Properties predicted by machine learning (not simulated directly):

monoclinic AgZnInSe3 (Cm, no. 8), substitutional nitrogen on the selenium site (N_Se) / ML-r2SCAN+rVV10 with HSE06 band edges (remark: further charges may be stable) / (-1/0) acceptor level below the conduction band 0.95 eV
CrS2O5 (Pbcn), N on O's site / ML-r2SCAN with HSE06 band edges (remark: further charges may be stable) / (-1/0) acceptor level below the conduction band 2.19 eV
tetragonal MgInAlO4 (P4122, no. 91) / ML-r2SCAN shifted to the HSE06 gap / νd 44.2
cubic Na3PoF (Pm-3m, no. 221), substitutional sulfur on the fluorine site (S_F), in the growth that favours it most / ML-r2SCAN with HSE06 band edges (remark: further charges may be stable) / formation energy (charge +2, Fermi level at VBM) 2.03 eV
B7GaSb8 (F-43m) / ML-r2SCAN+rVV10 / arithmetic mean of the phonon frequencies 340 cm⁻¹
rhombohedral KLaSe2 (R-3m, no. 166) / ML-r2SCAN shifted to the HSE06 gap + SOC / α_dir(589 nm) 0.0 per μm
orthorhombic SrThS3 (Cmcm, no. 63) / ML-hybrid DFT (HSE06) / estimated electronic band gap Eg with SOC included 2.57 eV
La5Mg8CuSb12 (P4/mmm) / ML-DFT (r2SCAN) / density of states at the Fermi level 0.184 per eV per atom